Machine-learning estimates

Formula, Symmetry, System, Theory, Remark, Result
Au3Mo3Cr11Na4O26(20-1) surface, "C2/m, no. 12", -, ML-r2SCAN+U+rVV10, -, surface energy 1.49 J m⁻²
YAgTi2, P4/mmm, (311) surface, ML-DFT (r2SCAN), -, surface energy 1.36 J m⁻²
SnV5Mn5Mg2O24, "Pnma, no. 62", -, ML-r2SCAN+U, -, B_0 98 GPa
ScBrHCl(0001) surface, "R-3m, no. 166", -, ML-r2SCAN+D4, -, ionization energy 7.08 eV
ZrC on CdTe(110), -, -, ML-DFT (r2SCAN), -, specific interface energy γ_i 0.70 J m⁻²
Ca2SeS, "P3m1, no. 156", -, ML-hybrid DFT (HSE06), -, predicted electronic band gap 3.35 eV
SrTeO4, "I41/a, no. 88", -, ML-hybrid DFT (HSE06), without LO-TO splitting, highest phonon wavenumber at q = 0 (without LO–TO splitting) 815 cm⁻¹
nickel tin arsenide NiSnAs, "Pmn21, no. 31", -, ML-DFT (r2SCAN), -, E_form -0.20 eV/atom